Estimated by a model fitted to DFT

Calculations on migration of the Sn_Zn–V_Zn pair in zinc-blende ZnTe (neutral) with surrogate hybrid DFT (HSE06) yield a migration barrier of 1.55 eV.

With ML-hybrid DFT (HSE06), we obtain for migration of the Zn_Si–V_Si pair in 4H-SiC (-2 charge state) a migration barrier of 3.8 eV.

With estimated DFT (r2SCAN), we obtain for migration of the Nb_Si–V_Si pair in diamond-cubic Si (+2 charge state) a migration barrier of 2.03 eV.

Calculations on migration of the P_N–V_N pair in β-Si3N4 (-1 charge state) with estimated hybrid DFT (HSE06) yield a migration barrier of 4.96 eV.